Values estimated by a neural network for real and hypothetical materials:

[ML-r2SCAN+rVV10] Ag₂SrGeS₄ in Ama2: shear modulus = 19.1 GPa
[ML-r2SCAN] LaMnNi3Al in P-6m2: shear modulus = 54 GPa
[ML-r2SCAN] Ta₄Co₈Ga₃Al intermetallic in I4/mmm: shear modulus = 112 GPa
[ML-r2SCAN] HgTa₄C₂PS₂ in P6̄m2: shear modulus = 43.9 GPa
[ML-r2SCAN] Ho₄Ta₂Mn₃ intermetallic in Fmmm: shear modulus = 33.5 GPa
[ML-r2SCAN] TaRuRhPt intermetallic in Pmmm: shear modulus = 176 GPa
[ML-r2SCAN] NiPdSe in Pnma: shear modulus = 37.3 GPa
[ML-r2SCAN] AgInSn₃ intermetallic in C2/m: shear modulus = 11.9 GPa
[ML-r2SCAN+U] CrVAl₂K₁₂O₁₂ in P4₂/nnm: shear modulus = 18.5 GPa
[ML-r2SCAN] Mg3Bi7HSe2O24 in P-1: shear modulus = 43.7 GPa
[ML-r2SCAN] PrAgAs (praseodymium silver arsenide) in P6̄2m: shear modulus = 39.3 GPa
[ML-r2SCAN] Ca₂Mg₂Ga₃ intermetallic in C2/m: shear modulus = 27.8 GPa
[ML-r2SCAN+U] Bi₂LiFeO₆ (bismuth lithium iron oxide) in P1̄: shear modulus = 51 GPa
[ML-r2SCAN] Y₂CuZn₃ intermetallic in P2₁/m: shear modulus = 31.1 GPa
[ML-r2SCAN] Mn₂InFe intermetallic in P3̄1m: shear modulus = 46.8 GPa
[ML-PBEsol] Nb₃Fe₃H (niobium iron hydride) in Fd3̄m: shear modulus = 89 GPa
[ML-r2SCAN] Lu₁₄ZnNi₁₄Pt₈ intermetallic in Cmmm: shear modulus = 48.6 GPa
[ML-r2SCAN] V₄Mn₃Co intermetallic in Pmmm: shear modulus = 91 GPa
[ML-PBEsol] Sc3Ta3Ge6N2 in I-4: shear modulus = 77 GPa
[ML-r2SCAN+rVV10] CaMgPa₂O₇ (calcium magnesium protactinium oxide) in Fd3̄m: shear modulus = 59 GPa
[ML-r2SCAN] CsLaHf₂Se₇ (cesium lanthanum hafnium selenide) in R3m: shear modulus = 12.6 GPa
[ML-r2SCAN+rVV10] Ti₂O(PO₄)₂·2H₂O in P1̄: shear modulus = 32.3 GPa
[ML-r2SCAN] ZnMnSnSe4 in Imma: shear modulus = 24.6 GPa
[ML-r2SCAN] NbCaNaKAs₃ in Pnma: shear modulus = 15.9 GPa